Formula & Space group & System & Functional & Antisite pair formation energy (nearby sites) [eV] \\
\hline
CaMgRhIn3 & Pmma & indium–magnesium anti-site defect pair, charge: 0 & ML-r2SCAN meta-GGA & 0.4 \\
HgCdSeTe & R3m & Hg and Cd on each other's sites, charge: 0 & ML-r2SCAN meta-GGA & 0.0 \\
Zr14S5 & Pnma & zirconium–sulfur anti-site defect pair, charge: 0 & ML-r2SCAN meta-GGA & 2.7 \\
Ca2Mg7Al3P9 & P63 & magnesium–phosphorus anti-site defect pair, charge: 0 & ML-r²SCAN+rVV10 & 3.6 \\
La3Au2In & P4/mmm & indium–gold anti-site defect pair, charge: 0 & ML-r2SCAN meta-GGA & 0.1 \\
InPtSi3 & I4mm & platinum–silicon anti-site defect pair, charge: 0 & ML-r2SCAN meta-GGA & 0.9 \\
Ga2VO4(AsO4) & I-4m2 & As and V on each other's sites, charge: 0 & ML-r2SCAN meta-GGA & 0.3 \\
Al4SiC4 & I-42m & carbon–aluminum anti-site defect pair, charge: 0 & ML-r2SCAN meta-GGA & 5.6 \\
Re3Si & Fm-3m & rhenium–silicon anti-site defect pair, charge: 0 & ML-r2SCAN meta-GGA & 1.0 \\
CrPTe3 & C2/m & tellurium–phosphorus anti-site defect pair, charge: 0 & ML-r2SCAN meta-GGA & 1.0 \\
TaCoRuRh & Pmmm & ruthenium–rhodium anti-site defect pair, charge: 0 & ML-r2SCAN meta-GGA & 0.0 \\
Hf4CuN & P4/mcc & copper–hafnium anti-site defect pair, charge: 0 & ML-r2SCAN meta-GGA & 2.7 \\
Ti2Co2BiSb & Pm & bismuth–titanium anti-site defect pair, charge: 0 & ML-r²SCAN+rVV10 & 3.3 \\
Y2FeIr4Ge3 & P-4m2 & iron–germanium anti-site defect pair, charge: 0 & ML-r2SCAN meta-GGA & 0.5 \\
tungsten(IV) selenide & R3m & tungsten–selenium anti-site defect pair, charge: 0 & ML-r²SCAN+rVV10 & 9.6 \\
SrMg2Sb2 & P-3m1 & Mg and Sr on each other's sites, charge: 0 & ML-r²SCAN+rVV10 & 1.8 \\